crystal  space group  case  functional  remark  result
non-crystalline S0.62Ge0.32Si0.06  -  -  ML-hybrid DFT (HSE06)  a learned potential made the glass  estimated electronic gap not counting tail states 2.84 eV
interface between crystalline AlMo and a-ZrO2, with 2 O/nm² at the interface  -  -  ML-DFT (r2SCAN)  a learned potential made the glass  work of separation with slabs frozen at the interface geometry 2.95 J m-2
orthorhombic cesium rubidium hafnium oxide (Cs3RbHfO4)  Ima2, #46  (013) facet  ML-r2SCAN+rVV10  -  E_vac − E_VBM 2.59 eV
orthorhombic Ca3AgIn intermetallic  Cmcm, #63  Ag_In + In_Ag antisite pair, charge: 0  ML-DFT (r2SCAN)  -  E_f (close antisite pair) 0.06 eV
Si0.53125Ge0.4375Sn0.03125/Si0.0625Ge0.9375 on Si0.0625Ge0.9375(001)  -  -  ML-HSE06 + spin-orbit coupling  this method failed a lab check  conduction band offset E_c(Si0.0625Ge0.9375) − E_c(Si0.53125Ge0.4375Sn0.03125) 0.32 eV
non-crystalline yttrium calcium oxynitride (Y0.78Ca0.22O1.046N0.23)  -  -  ML-r2SCAN with HSE06's shift  a learned potential made the glass; this method failed a lab check  estimated optical band gap (Tauc) 3.33 eV
P63/mmc Mg(10-10) on Ia-3d Y3Al5O12(110)  -  -  ML-r2SCAN+rVV10 with HSE06 band edges  this method failed a lab check  electron barrier height 1.36 eV
non-crystalline S0.53Ge0.31Ga0.16  -  -  ML-hybrid DFT (HSE06)  a learned potential made the glass  estimated electronic gap not counting tail states 2.32 eV
monoclinic La4FeSn intermetallic  C2/m, #12  (102) facet  ML-DFT (r2SCAN)  -  surface formation energy 0.71 J m-2
Ag host with Cr solute at T = 900 K  -  -  ML-DFT (r2SCAN)  -  intergranular segregation free energy -0.03 eV
tetragonal Cu6Pb3ZnFe2S12  I-4, #82  -  ML-DFT (r2SCAN)  -  estimated E_g 0.00 eV
KV2SbO8  Pnma  -  ML-DFT (r2SCAN)  -  G 25.0 GPa